Surrogate-model predictions

TaN-terminated ditantalum nitride ($\bar{1}$2$\bar{1}$1) covered by Cu$_{3}$Au(111) by ML-predicted r²SCAN+rVV10 (remark: this method has passed no lab check, and failed one on pairs that react) -> work of separation 3.21 J/m²
YPt$_{2}$(110)/Sr$_{2}$PdO$_{3}$(001) by ML-predicted r²SCAN+rVV10 (remark: this method failed a lab check: work of separation) -> work of separation 1.72 J/m²
Na$_{2}$PtO$_{2}$(011)/copper aluminum ditelluride (103) by ML-predicted r²SCAN+rVV10 -> work of separation 0.64 J/m²
P6/mmm ThIr5(10-10) on P21212 Pd7Se4(110) by ML-predicted r²SCAN+rVV10 -> work of separation 3.61 J/m²
zinc(0001)/ScPtSb(110) by ML-predicted r²SCAN+rVV10 (remark: this method failed a lab check: work of separation) -> work of separation 1.54 J/m²
copper dialuminide (101)/PrCd(100) by ML-predicted r²SCAN+rVV10 -> work of separation 2.52 J/m²
YCu$_{5}$(0001)/nickel(110) by ML-predicted r²SCAN+rVV10 -> work of separation 3.97 J/m²
Gd$_{2}$BiO$_{2}$(103)/Pd$_{3}$S(111) by ML-predicted r²SCAN+rVV10 -> work of separation 2.12 J/m²
niobium diarsenide (001)/SrZrN$_{2}$(10$\bar{1}$4) by ML-predicted r²SCAN+rVV10 (remark: this method failed a lab check: work of separation) -> work of separation 1.57 J/m²
Ga$_{4}$GeO$_{8}$(20$\bar{1}$)/osmium diphosphide (010) by ML-predicted r²SCAN+rVV10 -> work of separation 1.06 J/m²
cadmium oxide (100)/silver iodide (110) by ML-predicted r²SCAN+rVV10 -> work of separation 0.5 J/m²
HgCdO$_{2}$(100)/gold(I) bromide (001) by ML-predicted r²SCAN+rVV10 -> work of separation 0.3 J/m²
RbLuS$_{2}$(0001)/potassium bromide (100) by ML-predicted r²SCAN+rVV10 -> work of separation 0.13 J/m²
technetium(0001)/vanadium diboride (10$\bar{1}$2) by ML-predicted r²SCAN+rVV10 -> work of separation 4.68 J/m²
BaNb$_{4}$O$_{6}$(001)/Pt$_{2}$B(0001) by ML-predicted r²SCAN+rVV10 -> work of separation 1.79 J/m²
Ibam SiSe2(010) on F-43m InAs(100) by ML-predicted r²SCAN+rVV10 -> work of separation 0.38 J/m²
niobium phosphide (001)/zirconium dodecaboride (100) by ML-predicted r²SCAN+rVV10 -> work of separation 4.14 J/m²
aluminum(100)/nickel(111) by ML-predicted r²SCAN+rVV10 -> work of separation 4.11 J/m²
cobalt aluminide (100)/indium antimonide (100) by ML-predicted r²SCAN+rVV10 (remark: this method failed a lab check: work of separation) -> work of separation 3.6 J/m²
Cmcm ZrSi2(021) on P42/mnm Ti2N(110) by ML-predicted r²SCAN+rVV10 -> work of separation 3.72 J/m²
vanadium dihydride (111)/Sc$_{5}$Si$_{3}$(0001) by ML-predicted r²SCAN+rVV10 -> work of separation 2.2 J/m²
Ti-terminated Ti$_{2}$SC(0001) covered by AgMg(110) by ML-predicted r²SCAN+rVV10 (remark: this method has passed no lab check, and failed one on pairs that react) -> work of separation 2.85 J/m²
Sr$_{2}$PdO$_{3}$(001)/titanium cobalt antimonide (110) by ML-predicted r²SCAN+rVV10 -> work of separation 1.46 J/m²
tetragonal yttrium disilicide (001)/KPrS$_{2}$(10$\bar{1}$4) by ML-predicted r²SCAN+rVV10 (remark: this method failed a lab check: work of separation) -> work of separation 0.63 J/m²
K$_{2}$PtS$_{2}$(011)/tantalum oxynitride (11$\bar{1}$) by ML-predicted r²SCAN+rVV10 -> work of separation 0.65 J/m²
Fm-3m PtSn2(110) on P63/mmc Er(10-11) by ML-predicted r²SCAN+rVV10 -> work of separation 2.73 J/m²
I-42d MgGeP2(001) on F-43m CdS(110) by ML-predicted r²SCAN+rVV10 -> work of separation 1.08 J/m²
scandium nitride (100)/yttrium pyrogermanate (001) by ML-predicted r²SCAN+rVV10 -> work of separation 1.22 J/m²
scandium monogermanide (010)/indium(101) by ML-predicted r²SCAN+rVV10 -> work of separation 1.38 J/m²
HfRu(111)/Ti$_{2}$InN(0001) by ML-predicted r²SCAN+rVV10 -> work of separation 4.72 J/m²
ErMg(100)/GST(0001) by ML-predicted r²SCAN+rVV10 (remark: this method failed a lab check: work of separation) -> work of separation 2.65 J/m²
Co(0001) on SrMoO4(001) (scheelite structure) by ML-predicted r²SCAN+rVV10 (remark: this method failed a lab check: a work of adhesion's change between two substrates) -> work of separation 0.97 J/m²